Surrogate-model predictions

{"formula": "PtTe(0001)/Cu₃Sn(001) junction", "xc": "estimated r2SCAN+rVV10", "ideal work of separation (W_sep) [J m⁻²]": 0.77}
{"formula": "F-43m CdS(100) on P4/nmm SrTiN2(001)", "xc": "estimated r2SCAN+rVV10", "ideal work of separation (W_sep) [J m⁻²]": 0.91}
{"formula": "TiB(210)/Zr₂N₂S(0001) junction", "xc": "estimated r2SCAN+rVV10", "remark": "this method failed a lab check: work of separation", "ideal work of separation (W_sep) [J m⁻²]": 2.95}
{"formula": "F-43m BeTe(110) on P-4m2 AlInAs2(112) [zincblende (110)]", "xc": "estimated r2SCAN+rVV10", "ideal work of separation (W_sep) [J m⁻²]": 1.36}
{"formula": "Pnma HfSi(210) on Cmcm ScSi(111)", "xc": "estimated r2SCAN+rVV10", "ideal work of separation (W_sep) [J m⁻²]": 2.61}
{"formula": "P63/mmc Cr2AlC(10-10) on Cmcm ScSi(010)", "xc": "estimated r2SCAN+rVV10", "ideal work of separation (W_sep) [J m⁻²]": 1.79}
{"formula": "HfIr₃(111)/LaPt₂(111) junction", "xc": "estimated r2SCAN+rVV10", "ideal work of separation (W_sep) [J m⁻²]": 4.18}
{"formula": "NbIr₃(111)/HoS(100) junction", "xc": "estimated r2SCAN+rVV10", "ideal work of separation (W_sep) [J m⁻²]": 2.47}
{"formula": "HfSi(001)/AgYTe₂(100) junction", "xc": "estimated r2SCAN+rVV10", "remark": "this method failed a lab check: work of separation", "ideal work of separation (W_sep) [J m⁻²]": 1.3}
{"formula": "HfN(100)/HfB₁₂(100) junction", "xc": "estimated r2SCAN+rVV10", "ideal work of separation (W_sep) [J m⁻²]": 2.99}
{"formula": "Au(110)/CuAu₃(100) junction", "xc": "estimated r2SCAN+rVV10", "ideal work of separation (W_sep) [J m⁻²]": 2.72}
{"formula": "MoSi₂(001)/SiC₂N₄(100) junction", "xc": "estimated r2SCAN+rVV10", "remark": "this method failed a lab check: work of separation", "ideal work of separation (W_sep) [J m⁻²]": 1.27}